Estimates for ideal, clean interfaces

[estimated r2SCAN+rVV10] orthorhombic Fe3Al2Si4(010) on top of orthorhombic Ni2Si(001): work of separation per unit area = 3.9 J m-2
[estimated r2SCAN+rVV10] face-centered cubic Pb(100) on top of cubic Ni3Ge(100): work of separation per unit area = 3.1 J m-2
[estimated r2SCAN+rVV10] Cmcm NiB(010) on R3m CsGeI3(11-20) (remark: this method failed a lab check: work of separation): work of separation per unit area = 0.5 J m-2
[estimated r2SCAN+rVV10] ε-Cu15Si4(100) on top of cubic perovskite RbCaF3(100) (remark: this method failed a lab check: work of separation): work of separation per unit area = 0.6 J m-2
[estimated r2SCAN+rVV10] P4/mmm Ba2Nb5O9(001) on P42/mnm FeF2(110) (remark: this method failed a lab check: work of separation): work of separation per unit area = 1.5 J m-2
[estimated r2SCAN+rVV10] La(111) on a B-terminated aluminium diboride-type VB2(0001) substrate (remark: this method has passed no lab check, and failed one on pairs that react): interface separation energy = 4.1 J m-2
[estimated r2SCAN+rVV10] tetragonal WB(001) on top of CsCl-type TiRe(111): work of separation per unit area = 5 J m-2
[estimated r2SCAN+rVV10] Zr(0001) on a Pd-terminated delafossite-type PdCoO2(0001) substrate (remark: this method has passed no lab check, and failed one on pairs that react): interface separation energy = 5.9 J m-2
[estimated r2SCAN+rVV10] Ba(110) on a B-terminated aluminium diboride-type ScB2(0001) substrate (remark: this method has passed no lab check, and failed one on pairs that react): interface separation energy = 3.1 J m-2
[estimated r2SCAN+rVV10] B1 ThSe(100) on top of rhombohedral Cs2O(0001) (remark: this method failed a lab check: work of separation): work of separation per unit area = 0.2 J m-2
[estimated r2SCAN+rVV10] cubic InAs(100) on top of matlockite-type CaHBr(001): work of separation per unit area = 0.2 J m-2
[estimated r2SCAN+rVV10] Fm-3m Al(111) on Fm-3m K2PdCl6(110) (remark: this method failed a lab check: work of separation): work of separation per unit area = 1.2 J m-2
[estimated r2SCAN+rVV10] chalcopyrite CuAlTe2(110) on top of tetragonal MgF2(101): work of separation per unit area = 0.4 J m-2
[estimated r2SCAN+rVV10] body-centered cubic Nb(111) on top of rhombohedral Bi4Se3(0001): work of separation per unit area = 2.9 J m-2
[estimated r2SCAN+rVV10] bct In(101) on top of monoclinic MoO2(100): work of separation per unit area = 0.8 J m-2
[estimated r2SCAN+rVV10] Fm-3m SrS(100) on P63/mmc LaSeF(10-12): work of separation per unit area = 0.9 J m-2